Values estimated by a neural network for known or invented materials

[ML-r²SCAN] Ba2LaZn [P4mm]: −ε_1/ε_2 at 633 nm = 0.44
[ML-r²SCAN] CaPtY2S4 [#10]: −ε_1/ε_2 at 633 nm = 0.00
[ML-r2SCAN+rVV10] Y5Sc5Te6Se16 [#166]: −ε_1/ε_2 at 633 nm = 0.00
[ML-r²SCAN] YTiIn [#129]: −ε_1/ε_2 at 633 nm = 0.13
[ML-r²SCAN] Y2Ni4GaSi [#164]: −ε_1/ε_2 at 633 nm = 0.33
[ML-r²SCAN] Lu5Cu19B6 [#191]: −ε_1/ε_2 at 633 nm = 0.69
[ML-r²SCAN] Y4AgSc [#123]: −ε_1/ε_2 at 633 nm = 0.10
[ML-r²SCAN] Mg4Rh7 [#12]: −ε_1/ε_2 at 633 nm = 0.49
[ML-r²SCAN] Ca7La8Mg5Pt4 [#166]: −ε_1/ε_2 at 633 nm = 0.74
[ML-r²SCAN] Nd3Au2Sn7 [#65]: −ε_1/ε_2 at 633 nm = 0.23
[ML-r²SCAN] Ir7Cr [#225]: −ε_1/ε_2 at 633 nm = 0.45
[ML-r²SCAN] TaMn3Cr [#8]: −ε_1/ε_2 at 633 nm = 0.01
[ML-r²SCAN] Au8NiGa2 [Immm]: −ε_1/ε_2 at 633 nm = 0.84
[ML-r²SCAN] Mg5Ga2 [#15]: −ε_1/ε_2 at 633 nm = 0.56
[ML-r²SCAN] Ca2Ag5Bi5 [#47]: −ε_1/ε_2 at 633 nm = 0.18
[ML-r²SCAN] MnCo4Ru2B5 [#164]: −ε_1/ε_2 at 633 nm = 0.06
[ML-r²SCAN] Sc3Ti [#59]: −ε_1/ε_2 at 633 nm = 0.04
[ML-r²SCAN] Ti2Al2PtAu [#123]: −ε_1/ε_2 at 633 nm = 0.09
[ML-r²SCAN] Hf5Ge3N [#193]: −ε_1/ε_2 at 633 nm = 0.00
[ML-r²SCAN] FeNiAgIr [#47]: −ε_1/ε_2 at 633 nm = 0.23
[ML-r²SCAN] Ta2Pt [#140]: −ε_1/ε_2 at 633 nm = 0.01
[ML-r²SCAN] CaSc3Rh4 [#123]: −ε_1/ε_2 at 633 nm = 0.67
[ML-r²SCAN] Cu3Ta8S24 [Pm]: −ε_1/ε_2 at 633 nm = 0.00
[ML-r²SCAN] VNi2Ir3 [#139]: −ε_1/ε_2 at 633 nm = 0.25
[ML-r²SCAN] ZrSc2Mg3 [#63]: −ε_1/ε_2 at 633 nm = 0.25
[ML-r²SCAN] SrIrSb4 [#63]: −ε_1/ε_2 at 633 nm = 0.09
[ML-r²SCAN] FeSc13 [#12]: −ε_1/ε_2 at 633 nm = 0.10
[ML-r²SCAN] LaIn3Al9 [C2/m]: −ε_1/ε_2 at 633 nm = 1.13
[ML-r²SCAN] Zr10BeTl4Ag [#87]: −ε_1/ε_2 at 633 nm = 0.05
[ML-r²SCAN] Tc6PtBi [#200]: −ε_1/ε_2 at 633 nm = 0.13
[ML-r²SCAN] MgSc18Sn2Te12 [#63]: −ε_1/ε_2 at 633 nm = 0.05
[ML-r²SCAN] IrInGe [#129]: −ε_1/ε_2 at 633 nm = 0.40